Approximate values from a learned model for materials that may not exist (not simulated directly):

| compound | space group | functional | result |
|---|---|---|---|
| triclinic Mg7AgB6O18 | P-1 | ML-r2SCAN | hole effective mass 8.8 m₀ |
| orthorhombic Ni3Rb2S4 | Fddd | ML-r2SCAN | hole effective mass 3.2 m₀ |
| monoclinic C8H13NO2 | P2_1 | ML-r²SCAN+rVV10 | hole effective mass 9.6 m₀ |
| monoclinic MnLi2Cl4 | C2/c | ML-r²SCAN+U | hole effective mass 5.5 m₀ |
| hexagonal ZnBP3N4 | P6_3mc | ML-r²SCAN+rVV10, without spin-orbit coupling, averaged at 300 K, over all directions | ⟨mh*⟩ 0.85 m₀ |
| monoclinic VCdKS4 | P2_1/m | ML-r²SCAN+rVV10 | hole effective mass 1.32 m₀ |
| orthorhombic MoSrON2 | Pmc2_1 | ML-r2SCAN | hole effective mass 1.24 m₀ |
| In3Fe3Au2O12 | P2 | ML-r2SCAN | hole effective mass 3.5 m₀ |
| C14H13VBF4N5 | P-1 | ML-r²SCAN+rVV10 | hole effective mass 11.8 m₀ |
| Rb8Hf3ZrO12 | P3112 | ML-r2SCAN | hole effective mass 5.8 m₀ |
| triclinic TiLa4Te2Se3O12 | P-1 | ML-r²SCAN+rVV10 | hole effective mass 2.35 m₀ |
| monoclinic W2TlScO8 | P2 | ML-r²SCAN+U | hole effective mass 2.56 m₀ |
| tetragonal Pa2SrCs2O7 | I4/mmm | ML-r2SCAN | hole effective mass 1.92 m₀ |
| monoclinic ZnCuRbF6 | P2_1/c | ML-r2SCAN | hole effective mass 11.4 m₀ |
| rhombohedral ordered RaSi0.25Ge0.75F6 | R-3 | ML-r2SCAN | hole effective mass 18.8 m₀ |
| rhombohedral LaKSe2 | R-3m | ML-r²SCAN+rVV10 | hole effective mass 1.24 m₀ |